# Estimates from a network trained on simulations (not calculations)

ML-r2SCAN+rVV10 shifted to the HSE06 gap run on P6H4BCl3S2Se (space group C2/m, no. 12) finished: ideal solar cell efficiency η (thickness L = 0.5 μm, direct absorption) = 3.0 %
ML-r2SCAN shifted to the HSE06 gap run on Tb3MgSc3Se10 (space group Pm, no. 6) finished: ideal solar cell efficiency η (thickness L = 0.5 μm, direct absorption) = 13.2 %